Surrogate-model predictions for known or invented materials (not first-principles results).

Crystal, Theory, Remark, Young's modulus [GPa]
Ta12Se63S25 glass (at.%), ML-r2SCAN+rVV10, a learned potential made the glass, 15.6
Si0.57Al0.43O0.987N0.532 glass, ML-r2SCAN+rVV10, a learned potential made the glass, 156
(SiO2)0.77(WO3)0.23 glass, ML-r2SCAN+rVV10, a learned potential made the glass, 52.2
amorphous As48Zn32In20 oxide, ML-r2SCAN+rVV10, a learned potential made the glass, 74
"Si54C46 glass (at.%, density 1.629 g/cm³)", ML-r2SCAN+rVV10, a learned potential made the glass, 79
(SrO)0.639(Ga2O3)0.183(ZrO2)0.095(SiO2)0.083 glass, ML-r2SCAN+rVV10, a learned potential made the glass, 67
amorphous Fe46Te33Sc21 oxide, ML-r2SCAN+rVV10, a learned potential made the glass, 73
amorphous Al70Mg18Si12 oxide, ML-r2SCAN+rVV10, a learned potential made the glass, 136
Ti48Si40B12 glass (at.%), ML-r2SCAN, a learned potential made the glass; the modulus is about 15% above a fully relaxed glass's, 165
Co11Ge28Sb13Se48 glass (at.%), ML-r2SCAN+rVV10, a learned potential made the glass, 29.8
Ge3Sb38Se59 glass (at.%), ML-r2SCAN+rVV10, a learned potential made the glass, 19.0
Ni68Ta22Si10 glass (at.%), ML-r2SCAN, a learned potential made the glass; the modulus is about 15% above a fully relaxed glass's, 150
amorphous Ga34S21Te25As20, ML-r2SCAN+rVV10, a learned potential made the glass, 35.5
(TiO2)0.87(Nb2O5)0.107(Bi2O3)0.023 glass, ML-r2SCAN+rVV10, a learned potential made the glass, 110
Ge23Sb14Te20S43 glass (at.%), ML-r2SCAN+rVV10, a learned potential made the glass, 19.7
Fe80Ni6B4P10 glass (at.%), ML-r2SCAN, a learned potential made the glass; the modulus is about 15% above a fully relaxed glass's, 145
glassy Sn-Ga-Ge-W-O (cation ratio Sn:Ga:Ge:W = 73:14:7:6), ML-r2SCAN+rVV10, a learned potential made the glass, 118
amorphous In59W29Mg12 oxide, ML-r2SCAN+rVV10, a learned potential made the glass, 83
amorphous Co93Sc7 oxide, ML-r2SCAN+rVV10, a learned potential made the glass, 114
(SiO2)0.824(Y2O3)0.124(P2O5)0.053 glass, ML-r2SCAN+rVV10, a learned potential made the glass, 69
amorphous Hf39Ga31Ti30 oxide, ML-r2SCAN+rVV10, a learned potential made the glass, 128
"Si57C43 glass (at.%, density 2.259 g/cm³)", ML-r2SCAN+rVV10, a learned potential made the glass, 153
Hf21S79 glass (at.%), ML-r2SCAN+rVV10, a learned potential made the glass, 28.9
(ZnO)0.758(In2O3)0.242 glass, ML-r2SCAN+rVV10, a learned potential made the glass, 99
Si0.76La0.24O0.664N0.811 glass, ML-r2SCAN+rVV10, a learned potential made the glass, 128
amorphous Sn47Zn42W11 oxide, ML-r2SCAN+rVV10, a learned potential made the glass, 105
(ZrO2)0.534(Bi2O3)0.136(TiO2)0.182(PbO)0.148 glass, ML-r2SCAN+rVV10, a learned potential made the glass, 82
amorphous W20Se69S8Te3, ML-r2SCAN+rVV10, a learned potential made the glass, 23.0
Ge26Te60Se14 glass (at.%), ML-r2SCAN+rVV10, a learned potential made the glass, 19.2
amorphous Hf48Sn45Ti7 oxide, ML-r2SCAN+rVV10, a learned potential made the glass, 136
amorphous Si33Zr32Y26Nb9 oxide, ML-r2SCAN+rVV10, a learned potential made the glass, 100
amorphous Bi58Zr32Zn10 oxide, ML-r2SCAN+rVV10, a learned potential made the glass, 64